Estimated by a model fitted to DFT

{"compound": "m-zirconium(IV) oxide", "system": "Ga substituting for Zr paired with Ba substituting for Zr", "method": "ML-estimated DFT-HSE06", "complex binding energy for Ba(Zr)⁰ + Ga(Zr)⁻ -> (Ba(Zr)-Ga(Zr))⁻ (positive if bound) [eV]": 1.66}
{"compound": "hexagonal lanthanum sesquioxide", "space_group": "P-3m1", "system": "S substituting for O paired with Hf substituting for La", "method": "ML-DFT-HSE06", "remark": "shallow levels aren't counted", "(7+/5+) transition level above the valence band [eV]": 1.04}
{"compound": "ferroelectric orthorhombic hafnium(IV) oxide", "system": "Lu substituting for Hf paired with Li substituting for Hf", "method": "ML-DFT-HSE06", "complex binding energy for Li(Hf)⁻ + Lu(Hf)⁻ -> (Li(Hf)-Lu(Hf))²⁻ (positive if bound) [eV]": 0.28}
{"compound": "bixbyite yttrium sesquioxide", "system": "migration of the vanadium interstitial, q=+5", "method": "ML-predicted DFT-r2SCAN", "migration barrier [eV]": 1.88}
{"compound": "HfZrO4", "space_group": "Pc", "system": "Ti on Hf's site next to Zn on Hf's site, an ordered alloy", "method": "ML-predicted DFT-HSE06", "complex binding energy for neutral pair from neutral constituents (positive if bound) [eV]": 0.4}
{"compound": "bixbyite In2O3", "space_group": "Ia-3", "system": "interstitial Cr next to interstitial F", "method": "ML-estimated DFT-HSE06", "remark": "shallow levels aren't counted", "(+/0) donor level above the valence band [eV]": 2.43}
{"compound": "C", "space_group": "Fd-3m", "system": "Se migration by the interstitial mechanism, diamond-cubic, charge 0", "method": "ML-estimated DFT-r2SCAN", "migration barrier [eV]": 5.2}
{"compound": "GaSb (gallium(III) antimonide)", "system": "migration of the Hf interstitial, q=+2", "method": "surrogate DFT-r2SCAN", "migration barrier [eV]": 1.46}
{"compound": "4H-carborundum", "space_group": "P63mc", "system": "Cl substituting for C paired with As substituting for C", "method": "ML-predicted DFT-HSE06", "complex binding energy for As(C)⁺ + Cl(C)⁺ -> (As(C)-Cl(C))²⁺ (positive if bound) [eV]": -0.28}
{"compound": "α-aluminum(III) oxide", "system": "interstitial F paired with In substituting for Al", "method": "ML-DFT-HSE06", "remark": "shallow levels aren't counted", "(0/-) acceptor level above the valence band [eV]": 1.8}
{"compound": "zircon-type hafnium(IV) silicate", "system": "migration of the Pd interstitial, q=+1", "method": "estimated DFT-r2SCAN", "migration barrier [eV]": 0.47}
{"compound": "GaAs (gallium monoarsenide)", "system": "Sn substituting for Ga paired with Nb substituting for Ga", "method": "ML-DFT-HSE06", "complex binding energy for Nb(Ga)⁰ + Sn(Ga)⁺ -> (Nb(Ga)-Sn(Ga))⁺ (positive if bound) [eV]": 0.09}
{"compound": "α-quartz silicon(IV) oxide", "system": "migration of the Br interstitial, q=-1", "method": "estimated DFT-r2SCAN", "migration barrier [eV]": 0.24}
{"compound": "diamond cubic Si", "space_group": "Fd-3m", "system": "Ag on Si's site next to N on Si's site", "method": "ML-estimated DFT-HSE06", "remark": "shallow levels aren't counted", "(+/0) donor level above the valence band [eV]": 0.19}
{"compound": "2H-tungsten(IV) sulfide", "space_group": "P63/mmc", "system": "interstitial O paired with interstitial N", "method": "ML-estimated DFT-HSE06", "complex binding energy for neutral pair from neutral constituents (positive if bound) [eV]": 0.75}
{"compound": "ZnO (zinc monoxide)", "system": "Ti substituting for Zn paired with Mg substituting for Zn", "method": "ML-estimated DFT-HSE06", "complex binding energy for neutral pair from neutral constituents (positive if bound) [eV]": -0.01}
{"compound": "CdTe", "space_group": "F-43m", "system": "Nb migration by the interstitial mechanism, zinc-blende, charge +2", "method": "ML-estimated DFT-r2SCAN", "migration barrier [eV]": 1.15}
{"compound": "InP (indium monophosphide)", "system": "migration of the Cr interstitial, q=+2", "method": "estimated DFT-r2SCAN", "migration barrier [eV]": 0.98}
{"compound": "ZnTe", "space_group": "F-43m", "system": "Ta migration by the interstitial mechanism, zinc-blende, charge +3", "method": "surrogate DFT-r2SCAN", "migration barrier [eV]": 1.45}
{"compound": "wurtzite beryllium monoxide", "system": "migration of the Zr interstitial, q=+2", "method": "ML-estimated DFT-HSE06", "migration barrier [eV]": 1.67}
{"compound": "MgO (magnesium monoxide)", "system": "migration of the P interstitial, q=+1", "method": "surrogate DFT-r2SCAN", "migration barrier [eV]": 1.59}
{"compound": "quartz-type germanium(IV) oxide", "system": "W substituting for Ge paired with Ti substituting for Ge", "method": "estimated DFT-HSE06", "remark": "shallow levels aren't counted", "(+/0) donor level below the conduction band [eV]": 1.96}
{"compound": "wurtzite GaN", "space_group": "P63mc", "system": "interstitial Ga next to interstitial H", "method": "ML-predicted DFT-HSE06", "complex binding energy for Ga(i)⁺ + H(i)⁺ -> (Ga(i)-H(i))²⁺ (positive if bound) [eV]": 1.2}
{"compound": "CuAu-I ordered InGaAs2", "space_group": "P-4m2", "system": "In vacancy paired with Li substituting for In, ordered alloy structure", "method": "ML-estimated DFT-HSE06", "complex binding energy for Li(In)⁻ + V(In)⁰ -> (Li(In)-V(In))⁻ (positive if bound) [eV]": 0.74}
{"compound": "orthorhombic yttrium(III) fluoride", "system": "diffusion of the Se(F)-V(F) complex, q=-2", "method": "surrogate DFT-r2SCAN", "migration barrier [eV]": 2.02}
{"compound": "beta-trisilicon tetranitride", "system": "interstitial H paired with Y substituting for Si", "method": "ML-estimated DFT-HSE06", "remark": "shallow levels aren't counted", "(0/2-) transition level above the valence band [eV]": 4.15}
{"compound": "InGaZnO4 (indium gallium zinc oxide)", "space_group": "P2/m", "system": "Ga interstitial paired with Sc substituting for In, ordered alloy structure", "method": "estimated DFT-HSE06", "complex binding energy for Sc(In)⁰ + Ga(i)³⁺ -> (Sc(In)-Ga(i))³⁺ (positive if bound) [eV]": 0.79}
{"compound": "AlN (aluminium nitride)", "system": "N interstitial paired with the Al vacancy", "method": "surrogate DFT-HSE06", "remark": "shallow levels aren't counted", "(+/0) donor level above the valence band [eV]": 1.67}
{"compound": "cubic Sc2O3", "space_group": "Ia-3", "system": "O on Sc's site next to interstitial Cl", "method": "ML-estimated DFT-HSE06", "remark": "shallow levels aren't counted", "(+/0) donor level below the conduction band [eV]": 3.35}
{"compound": "rhombohedral perovskite lanthanum aluminium oxide", "system": "W substituting for La paired with Ga substituting for Al", "method": "estimated DFT-HSE06", "complex binding energy for neutral pair from neutral constituents (positive if bound) [eV]": 0.08}
{"compound": "beta-Ga2O3", "space_group": "C2/m", "system": "F on O's site next to interstitial F", "method": "ML-DFT-HSE06", "remark": "shallow levels aren't counted", "(2+/+) double donor level below the conduction band [eV]": 3.92}
{"compound": "sinoite (disilicon dinitride oxide)", "system": "interstitial Co paired with Ga substituting for O", "method": "ML-estimated DFT-HSE06", "remark": "shallow levels aren't counted", "(3+/2+) triple donor level above the valence band [eV]": 0.64}